Q: What does ML-DFT-r2SCAN give for O and Ag on each other's sites in monoclinic HfInAg3O5 (space group P21/m) (charge: 0)?
A: The swap energy ΔE_swap for two nearby atoms is 3.8 eV.

Task: estimate the ML-DFT-r2SCAN result for Ni and V on each other's sites in VNi3 (space group Pm-3m) (charge: 0).
Answer: swap energy ΔE_swap for two nearby atoms 0.4 eV